ML-r²SCAN predicts that AlPt2Ba (Pnma, orthorhombic) has a predicted bandgap of 0.00 eV. ML-r²SCAN predicts that Nb5W4Mo (Imma) has a predicted bandgap of 0.00 eV. ML-r²SCAN gives SiRh2 (P63/mmc) a predicted bandgap of 0.00 eV. ML-r2SCAN+U+rVV10 gives CrLiSi2O6 pyroxene (C2/c, monoclinic) a predicted bandgap of 3.47 eV. ML-r2SCAN+rVV10 gives AlBa3HO4 (Pnma, orthorhombic) a predicted bandgap of 4.41 eV. ML-r²SCAN predicts that PtMg6P2 (P-62m, hexagonal) has a predicted bandgap of 0.00 eV. ML-r²SCAN predicts that Ba2Ir3ZnAs4 (P-4m2) has a predicted bandgap of 0.00 eV. ML-r²SCAN gives Zn3UZr6Ca3N14 (P-1, triclinic) a predicted bandgap of 1.27 eV.